Estimates, from a fitted model

ML-estimated bandgap [eV]:
Na0.375K0.125SiSn1.75S4, 2.27
AsCuGdSe3, 1.37
CuLiPSe3 [P21/c], 1.86
B3Ba10Cl3O13, 4.89
In0.8Nd1.2CdSe4, 1.81
CdSc2O2.8Se1.2, 2.62
Cd0.2Ga0.6Sb0.8Te0.4, 0.72
SrMg2P2, 2.09
FGeN, 4.24
Li2.85Tl0.15SbS3, 2.45
AgGaGeTe4, 0.85
Ti0.85Hf0.15O2, 3.16
Tb0.98Pr0.02PS4, 3.01
rubidium tellurate (Rb2TeO4), 3.58
BiCuOS0.2Se0.8, 0.83
Cs2AgBiBr2.96I3.04, 2.05
Ba2CsGaS4, 3.67
Cu1.92Zn0.98Ge0.18Si0.85Se3.2S0.8, 2.12
ordered Li0.5Na0.5GaS2, 3.81
SPb1.45Cu3.55O8, 2.12
S0.75N0.25 [P63/mmc], 2.30
Rb4Sn(PbI4)3, 1.53
Li0.9Zn0.1Ge1.8Ga0.2N3, 3.67
Ca6GeHg3O7, 2.26
BeEuNd2O5, 2.67
Cr3In2K3S5Se4, 1.48
Li6AsS5I0.97Cl0.03, 2.64
Ba3SbCl2O5, 3.98
Cu1.69Ag0.31ZnSnSe4, 0.99
KYTe3O8, 3.67
Lu1.95Y0.05Ti2O7 [Fd-3m], 3.57
Cd3.8Mn0.2GeS6, 2.52